According to ML-HSE06+SOC, the interface of Zn₀.₇₅Mg₀.₂₅Se with ZnS₀.₃₁₂₅Te₀.₆₈₇₅ on GaAs(001) (remark: this method failed a lab check) has an electron barrier from the first layer into the second of 0.29 eV. At the ML-HSE06+SOC level, In0.125Ga0.875As0.25Sb0.75/Al0.6875Ga0.3125As0.3125Sb0.6875 on CdSe(001) (remark: this method failed a lab check) shows an electron barrier from the first layer into the second of 0.61 eV. At the ML-HSE06+SOC level, the interface of InP with GaAs₀.₉₃₇₅P₀.₀₆₂₅ on GaAs(110) (remark: this method failed a lab check) shows an electron barrier from the first layer into the second of 0.13 eV. At the ML-HSE06+SOC level, Al0.25Ga0.75As0.3125P0.6875/In0.125Al0.875P on GaAs(001) (remark: this method failed a lab check) shows an electron barrier from the first layer into the second of -0.32 eV. At the ML-HSE06+SOC level, the interface of In₀.₁₂₅Al₀.₅₆₂₅Ga₀.₃₁₂₅N with GaN on GaN(101̄0) (remark: this method failed a lab check) shows an electron barrier from the first layer into the second of -0.20 eV. According to ML-HSE06+SOC, Al0.25Ga0.75As/AlAs0.9375P0.0625 on GaAs(001) (remark: this method failed a lab check) has an electron barrier from the first layer into the second of -0.12 eV. According to ML-HSE06+SOC, the interface of In₀.₄₃₇₅Ga₀.₅₆₂₅As₀.₉₃₇₅Sb₀.₀₆₂₅ with Al₀.₁₈₇₅Ga₀.₈₁₂₅P₀.₈₇₅Sb₀.₁₂₅ on In₀.₈₇₅Al₀.₁₂₅As(001) (remark: this method failed a lab check) has an electron barrier from the first layer into the second of 0.41 eV. At the ML-HSE06+SOC level, the interface of Sn with In₀.₀₆₂₅Ga₀.₉₃₇₅As₀.₉₃₇₅P₀.₀₆₂₅ on GaAs(110) (remark: this method failed a lab check) shows an electron barrier from the first layer into the second of 0.19 eV. According to ML-HSE06+SOC, the interface of Si₀.₅₉₃₇₅Ge₀.₄₀₆₂₅ with Si₀.₅Ge₀.₅ on Si(110) (remark: this method failed a lab check) has an electron barrier from the first layer into the second of 0.02 eV. At the ML-HSE06+SOC level, the interface of AlSb with In₀.₁₈₇₅Al₀.₈₁₂₅As₀.₃₇₅Sb₀.₆₂₅ on In₀.₃₁₂₅Al₀.₆₈₇₅As(001) (remark: this method failed a lab check) shows an electron barrier from the first layer into the second of 0.05 eV. At the ML-HSE06+SOC level, the interface of Al₀.₈₇₅Ga₀.₁₂₅As with In₀.₁₈₇₅Ga₀.₈₁₂₅As₀.₄₃₇₅P₀.₅₆₂₅ on GaAs(001) (remark: this method failed a lab check) shows an electron barrier from the first layer into the second of -0.04 eV. According to ML-HSE06+SOC, InAs0.375P0.625/In0.3125Al0.6875As0.375Sb0.625 on GaSb(110) (remark: this method failed a lab check) has an electron barrier from the first layer into the second of 1.05 eV. According to ML-HSE06+SOC, the interface of GaSb with Al₀.₁₈₇₅Ga₀.₈₁₂₅As on GaSb(110) (remark: this method failed a lab check) has an electron barrier from the first layer into the second of -0.83 eV. According to ML-HSE06+SOC, the interface of Al₀.₅Ga₀.₅As₀.₂₅Sb₀.₇₅ with In₀.₅Al₀.₅As on GaSb(001) (remark: this method failed a lab check) has an electron barrier from the first layer into the second of -0.53 eV. At the ML-HSE06+SOC level, the interface of InAs₀.₇₅P₀.₂₅ with In₀.₂₅Al₀.₇₅As on In₀.₁₈₇₅Al₀.₈₁₂₅Sb(001) (remark: this method failed a lab check) shows an electron barrier from the first layer into the second of 0.75 eV. At the ML-HSE06+SOC level, the interface of GaP with GaAs₀.₃₁₂₅P₀.₆₈₇₅ on GaAs(110) (remark: this method failed a lab check) shows an electron barrier from the first layer into the second of 0.07 eV. According to ML-HSE06+SOC, the interface of Si₀.₁₈₇₅Ge₀.₈₁₂₅ with Si₀.₆₈₇₅Ge₀.₁₈₇₅Sn₀.₁₂₅ on Si₀.₂₅Ge₀.₇₅(110) (remark: this method failed a lab check) has an electron barrier from the first layer into the second of -0.28 eV. According to ML-HSE06+SOC, Al0.6875Ga0.3125Sb/In0.1875Ga0.8125P0.125Sb0.875 on In0.375Al0.625As(001) (remark: this method failed a lab check) has an electron barrier from the first layer into the second of -0.07 eV. According to ML-HSE06+SOC, the interface of InN with Al₀.₅₆₂₅Ga₀.₄₃₇₅N on ZnO(0001) (remark: this method failed a lab check) has an electron barrier from the first layer into the second of 1.72 eV. According to ML-HSE06+SOC, the interface of In₀.₅Al₀.₅As₀.₈₇₅P₀.₁₂₅ with GaAs on AlP(110) (remark: this method failed a lab check) has an electron barrier from the first layer into the second of 0.36 eV. According to ML-HSE06+SOC, the interface of In₀.₆₂₅Ga₀.₃₇₅As₀.₆₈₇₅P₀.₃₁₂₅ with In₀.₃₁₂₅Ga₀.₆₈₇₅As on Al₀.₉₃₇₅Ga₀.₀₆₂₅As(001) (remark: this method failed a lab check) has an electron barrier from the first layer into the second of 0.01 eV. At the ML-HSE06+SOC level, the interface of GaAs₀.₈₇₅Sb₀.₁₂₅ with In₀.₀₆₂₅Al₀.₅Ga₀.₄₃₇₅As₀.₈₁₂₅P₀.₁₈₇₅ on In₀.₁₈₇₅Al₀.₈₁₂₅As(001) (remark: this method failed a lab check) shows an electron barrier from the first layer into the second of 0.40 eV. At the ML-HSE06+SOC level, the interface of InP with GaAs₀.₆₂₅P₀.₃₇₅ on AlAs₀.₆₈₇₅P₀.₃₁₂₅(001) (remark: this method failed a lab check) shows an electron barrier from the first layer into the second of 0.38 eV. According to ML-HSE06+SOC, the interface of In₀.₁₂₅Ga₀.₈₇₅As₀.₆₈₇₅P₀.₃₁₂₅ with In₀.₈₁₂₅Al₀.₁₈₇₅As on GaAs(001) (remark: this method failed a lab check) has an electron barrier from the first layer into the second of -0.35 eV. According to ML-HSE06+SOC, the interface of Si with Si₀.₄₆₈₇₅Ge₀.₅₃₁₂₅ on AlAs₀.₈₇₅P₀.₁₂₅(001) (remark: this method failed a lab check) has an electron barrier from the first layer into the second of 0.46 eV. According to ML-HSE06+SOC, the interface of In₀.₇₅Ga₀.₂₅As₀.₅P₀.₅ with In₀.₅Al₀.₅As₀.₈₇₅P₀.₁₂₅ on In₀.₅Al₀.₅As(001) (remark: this method failed a lab check) has an electron barrier from the first layer into the second of 0.45 eV. According to ML-HSE06+SOC, Zn0.5625Mg0.4375Se0.9375Te0.0625/Hg0.4375Zn0.5Mg0.0625S0.875Te0.125 on GaSb(001) (remark: this method failed a lab check) has an electron barrier from the first layer into the second of -0.96 eV. According to ML-HSE06+SOC, Al0.1875Ga0.8125N/In0.3125Al0.625Ga0.0625N on Al0.3125Ga0.6875N(10−10) (remark: this method failed a lab check) has an electron barrier from the first layer into the second of -0.48 eV. According to ML-HSE06+SOC, In0.75Ga0.25P/MgS on GaAs(001) (remark: this method failed a lab check) has an electron barrier from the first layer into the second of 0.70 eV. At the ML-HSE06+SOC level, the interface of CdS with In₀.₅₆₂₅Al₀.₄₃₇₅As₀.₈₁₂₅Sb₀.₁₈₇₅ on InP(001) (remark: this method failed a lab check) shows an electron barrier from the first layer into the second of 0.43 eV. At the ML-HSE06+SOC level, the interface of MgS with AlAs₀.₆₈₇₅P₀.₃₁₂₅ on GaAs(001) (remark: this method failed a lab check) shows an electron barrier from the first layer into the second of -0.37 eV. According to ML-HSE06+SOC, the interface of InAs₀.₇₅P₀.₂₅ with Zn₀.₅₆₂₅Mg₀.₄₃₇₅S₀.₄₃₇₅Te₀.₅₆₂₅ on InP(110) (remark: this method failed a lab check) has an electron barrier from the first layer into the second of 1.01 eV.